Approximate values from a learned model

| crystal | space group | method | result |
|---|---|---|---|
| tetragonal Al7Pt2Ge | P-4m2 | ML-r2SCAN | interband ε_2 at 3 eV 21.8 |
| triclinic AgInGe3As2S11 | P-1 | ML-r2SCAN | refraction index 2.53 |
| Ba3ZnOs2O9 | P-3m1 | ML-r2SCAN | lowest energy among non-FM spin configurations, referenced to FM -147 meV per magnetic atom |
| monoclinic TiH4LiN3 | P2_1/c | ML-r²SCAN and r²SCAN+rVV10 | highest polar LO phonon frequency 3514 cm⁻¹ |